These calculated values have been blurred a little, so none is exact.

In this work, the Eb (La_Hf^-1 + Sr_Hf^0 → (La_Hf-Sr_Hf)^-1, positive = bound) for La on Hf's site next to Sr on Hf's site in HfO2 (Pca21) at the approximate PBE0 level is about -0.1 eV.
As for As on Si's site next to interstitial C in 4H-SiC (P63mc), the Eb (As_Si^+1 + C_i^+1 → (As_Si-C_i)^+2, positive = bound) with approximate HSE06 comes out at about -0.8 eV.
The approximate PBE0 functional places the Eb (La_Hf^0 + V_O^+2 → (La_Hf-V_O)^+2, positive = bound) for La on Hf's site next to a vacancy of O in HfZrO4 (Pc, an ordered alloy) at 0.9 eV.
System: the Mg-Zn pair (Mg_In–Zn_In) in InP (indium phosphide); functional: approximate HSE06; Eb (Fermi level at the conduction band minimum, positive = bound): -0.4 eV.
For Al on Ga's site next to Li on Ga's site in wurtzite GaN (P63mc), the Eb (Fermi level at the valence band maximum, positive = bound) expected from approximate HSE06 is about 0.1 eV.
Evaluating the Eb (S_C^+2 + Ti_Si^0 → (S_C-Ti_Si)^+2, positive = bound) for the S-Ti pair (S_C–Ti_Si) in 4H-silicon carbide with approximate r2SCAN gives about 0.34 eV.
For the C-In pair (C_O–In_Ga) in beta-gallium oxide, we find the approximate PBE0 Eb (C_O^0 + In_Ga^0 → (C_O-In_Ga)^0, positive = bound) to be about -0.27 eV.
The Eb (C_O^+1 + Hf_Ga^+1 → (C_O-Hf_Ga)^+2, positive = bound) for C on O's site next to Hf on Ga's site in β-Ga2O3 (C2/m) (remark: the host may rearrange around C_O–Hf_Ga(+2)), according to approximate r2SCAN, is about -0.60 eV.
This section concerns the Ti-Zr pair (Ti_Ga–Zr_Ga) in β-gallium oxide (C2/m, #12), whose Eb (Ti_Ga^+1 + Zr_Ga^+1 → (Ti_Ga-Zr_Ga)^+2, positive = bound) in approximate PBE0 is about -0.7 eV.
We consider the Al-vacancy pair (Al_Ga–V_Ga) in β-gallium oxide (remark: the host may rearrange around Al_Ga–v_Ga(-2); Al_Ga–v_Ga can rearrange into a lower defect; the host may rearrange around v_Ga(-2); v_Ga can rearrange into a lower defect), for which the approximate HSE06 Eb (Al_Ga^0 + V_Ga^-2 → (Al_Ga-V_Ga)^-2, positive = bound) is about 0.46 eV.
Approximate HSE06 puts the Eb (Hf_In^+1 + V_In^-3 → (Hf_In-V_In)^-2, positive = bound) for the Hf-vacancy pair (Hf_In–V_In) in bixbyite indium oxide at 1.37 eV.
What does approximate HSE06 give for the Eb (Fermi level at the conduction band minimum, positive = bound) of the B-K pair (B_Si–K_i) in α-quartz silica (P3221, #154) (remark: the host may rearrange around B_Si–K_i(-2); some electrons of B_Si–K_i(-2) may be the host's own; the host may rearrange around K_i(-1))? -1.19 eV.
Estimated Eb (Si_Hf^0 + Y_Hf^-1 → (Si_Hf-Y_Hf)^-1, positive = bound) for the Si-Y pair (Si_Hf–Y_Hf) in o-hafnium oxide (Pca21, #29) (approximate PBE0): 0.12 eV.
The value we adopt for the approximate HSE06 Eb (Sn_Ge^0 + V_Ge^0 → (Sn_Ge-V_Ge)^0, positive = bound) of the Sn-vacancy pair (Sn_Ge–V_Ge) in zincblende SiGe (F-43m, #216, ordered arrangement of the alloy atoms) (remark: Sn_Ge–v_Ge(0) can rearrange into a lower defect; Sn_Ge(0) can rearrange into a lower defect; v_Ge(0) can rearrange into a lower defect) is 0.42 eV.
In approximate HSE06, the Eb (Ca_Ga^-1 + F_i^+1 → (Ca_Ga-F_i)^0, positive = bound) associated with the Ca-F pair (Ca_Ga–F_i) in GaN (gallium nitride) (remark: Ca_Ga–F_i(0) can rearrange into a lower defect; Ca_Ga–F_i can rearrange into a lower defect; F_i can rearrange into a lower defect) is 1.3 eV.
The approximate HSE06 number for the Eb (F_O^+1 + Nb_Zr^-1 → (F_O-Nb_Zr)^0, positive = bound) of the F-Nb pair (F_O–Nb_Zr) in monoclinic zirconia is 0.2 eV.
Based on approximate HSE06, the Eb (Fermi level in the middle of the gap, positive = bound) for the Ge-H pair (Ge_In–H_i) in bixbyite indium oxide is estimated at -0.28 eV.
